Approximate values: calculated results with some random noise added.

Note that the approximate HSE06 + SOC ΔE$_{c}$ (second layer relative to the first layer) for Al0.5625Ga0.4375As0.25Sb0.75/In0.0625Al0.9375As0.375Sb0.625 on GaSb(001) is about 0.1 eV.
The approximate HSE06 + SOC ΔE$_{c}$ (second layer relative to the first layer) for GaP/Al0.125Ga0.875P on GaP(110) is about -0.18 eV.
The predicted ΔE$_{c}$ (second layer relative to the first layer) for Si0.875Sn0.125/Si0.03125Ge0.96875 on Ge(001), using approximate HSE06 + SOC, is 0.66 eV.
If approximate HSE06 + SOC is used for Ge/ZnSe0.9375Te0.0625 on Ge(110) (remark: this method failed a lab check: barrier for electrons), the resulting ΔE$_{c}$ (second layer relative to the first layer) is 0.1 eV.
The ΔE$_{c}$ (second layer relative to the first layer) for the In$_{0.0625}$Ga$_{0.9375}$P/Al$_{0.375}$Ga$_{0.625}$As$_{0.25}$P$_{0.75}$ interface, pseudomorphic on AlAs$_{0.125}$P$_{0.875}$(001), according to approximate HSE06 + SOC, is about -0.2 eV.
The approximate HSE06 + SOC prediction for the ΔE$_{c}$ (second layer relative to the first layer) of the Al$_{0.125}$Ga$_{0.875}$As$_{0.6875}$P$_{0.3125}$/GaAs interface, pseudomorphic on GaAs(001) is about -0.2 eV.
The approximate HSE06 + SOC functional places the ΔE$_{c}$ (second layer relative to the first layer) for the Hg$_{0.5}$Mg$_{0.5}$S$_{0.0625}$Se$_{0.9375}$/ZnTe interface, pseudomorphic on GaSb(001) at about 1.49 eV.
Approximate HSE06 + SOC ΔE$_{c}$ (second layer relative to the first layer) for the GaSb/Al$_{0.5625}$Ga$_{0.4375}$Sb interface, pseudomorphic on InAs(001): about 0.36 eV.
The approximate HSE06 + SOC value of the ΔE$_{c}$ (second layer relative to the first layer) for CdS0.875Se0.125/Zn0.125Mg0.875Se on InP(001) is about 1.1 eV.
The predicted ΔE$_{c}$ (second layer relative to the first layer) for the KTaO$_{3}$/BiScO$_{3}$ interface, pseudomorphic on BiScO$_{3}$(001) (remark: this method failed a lab check: barrier for electrons), using approximate dielectric-dependent hybrid + SOC, is about 0.56 eV.
For the ΔE$_{c}$ (second layer relative to the first layer) of the KTa$_{0.25}$Nb$_{0.75}$O$_{3}$/LaScO$_{3}$ interface, pseudomorphic on KTa$_{0.25}$Nb$_{0.75}$O$_{3}$(001) (remark: this method failed a lab check: barrier for electrons), approximate dielectric-dependent hybrid + SOC yields about 3.02 eV.
